Rough figures, taken from calculations and perturbed at random

According to approximate HSE, a Li-on-Al substitution neighboring a Li-on-Al substitution (Li(Al)–Li(Al)) in wurtzite AlN (P63mc, No. 186) (remark: Li_Al–Li_Al can rearrange into a lower defect) has a (2-/-) thermodynamic transition level below the conduction band edge of 4.28 eV.
At the approximate HSE level, a Sc-on-Hf substitution neighboring a Ti-on-Hf substitution (Sc(Hf)–Ti(Hf)) in HfO2 (Pca21, No. 29) shows an acceptor ionization energy (-/0) of 1.1 eV.
At the approximate r²SCAN level, Si-vacancy-assisted migration of Si-site In in diamond-cubic Si (Fd-3m, No. 227) (charge state 0, unpaired electrons: 1) shows a 3D migration barrier of 2.39 eV.
At the approximate HSE level, a F-on-O substitution neighboring the O vacancy (F(O)–V(O)) in hexagonal GeO2 shows a pairing energy (EF at midgap, positive means attraction) of 1.13 eV.
According to approximate HSE, a C-on-O substitution neighboring a Cl-on-O substitution (C(O)–Cl(O)) in α-Al2O3 (remark: C_O–Cl_O(+4) may not be converged; the host may rearrange around C_O–Cl_O(+3); the host may rearrange around C_O–Cl_O(+4)) has a (3+/4+) thermodynamic transition level above the valence band edge of 1.63 eV.
According to approximate HSE, a Cl-on-C substitution neighboring a Si-on-C antisite defect (Cl(C)–Si(C)) in 4H-SiC has a pairing energy (Cl(C)^2+ + Si(C)^0 -> (Cl(C)–Si(C))^2+, positive means attraction) of -0.01 eV.
At the approximate HSE level, a Hf-on-Ga substitution neighboring a Mg-on-Ga substitution (Hf(Ga)–Mg(Ga)) in monoclinic Ga2O3 shows a pairing energy (Fermi level at the host's own trapped hole's level, positive means attraction) of -0.01 eV.
According to approximate HSE, Al on Si's site next to B on Si's site in Si2N2O (Cmc21) has an acceptor ionization energy (-/0) of 1.02 eV.
At the approximate HSE level, a Ga-on-Hf substitution neighboring a Ta-on-Hf substitution (Ga(Hf)–Ta(Hf)) in ordered Hf0.5Zr0.5O2 (Pc, No. 7) (ordered alloy) shows a pairing energy (Ga(Hf)^- + Ta(Hf)^- -> (Ga(Hf)–Ta(Hf))^2-, positive means attraction) of -0.28 eV.
According to approximate HSE, a B-on-Ga substitution neighboring a Zn-on-Ga substitution (B(Ga)–Zn(Ga)) in cubic GaAs has a pairing energy (neutral pair from neutral constituents, positive means attraction) of -0.04 eV.
At the approximate HSE level, a Si-on-Sc substitution neighboring the Sc vacancy (Si(Sc)–V(Sc)) in C-type Sc2O3 (remark: the host may rearrange around Si_Sc–v_Sc(+2); the host may rearrange around Si_Sc–v_Sc(+1)) shows a (+/2+) thermodynamic transition level above the valence band edge of 0.92 eV.
At the approximate HSE level, a B-on-Si substitution neighboring a B-on-Si substitution (B(Si)–B(Si)) in alpha-quartz SiO2 shows a (2-/-) thermodynamic transition level above the valence band edge of 4.19 eV.
At the approximate r²SCAN level, Be migration by the interstitial mechanism in InGaZnO4 (P2/m) (ordered crystalline, charge +2) shows a migration barrier Em in the [0 1 0] direction of 1.15 eV.
According to approximate HSE, a N-on-O substitution neighboring a N-on-O substitution (N(O)–N(O)) in Cu2O (Pn-3m, No. 224) has a (2-/-) thermodynamic transition level below the conduction band edge of 0.33 eV.
At the approximate HSE level, a B-on-Ga substitution neighboring a C-on-Ga substitution (B(Ga)–C(Ga)) in alpha-GaN shows a (+/2+) thermodynamic transition level above the valence band edge of 0.54 eV.
At the approximate HSE level, a Mg-on-B substitution neighboring a Si-on-B substitution (Mg(B)–Si(B)) in h-BN (remark: the host may rearrange around Mg_B–Si_B(-1)) shows an acceptor ionization energy (-/0) of 4.4 eV.